Machine-learning estimates, not calculations

When Pa-3 PtP2(110) on P63/mmc MoSe2(0001) is calculated with ML-predicted r²SCAN+rVV10, the separation work is 0.39 J m-2. When Cmce FeSi2(110) on Pmn21 Cu2CdGeS4(010) is calculated with ML-predicted r²SCAN+rVV10, the separation work is 1.25 J m-2.